Values estimated by a neural network for real and hypothetical materials.

Formula, Symmetry, Method, Remark, Result
ZnSe2O7, P1, ML-r2SCAN, -, static relative permittivity 7
CaAuInS3(010) surface, Cmcm, ML-r2SCAN+rVV10, -, ionization potential 5.6 eV
ZrNCl monolayer supported on Pb(111), -, ML-r2SCAN+rVV10 with HSE06 band edges, this method failed a lab check, electron injection barrier 0.1 eV
Dy0.7Ba0.3O1.35 deposited on Ge, -, ML-r2SCAN with hybrid band edges, a learned potential made the glass; this method failed a lab check; 4f levels left out, band offset CBM(Dy0.7Ba0.3O1.35) − CBM(Ge) 2.3 eV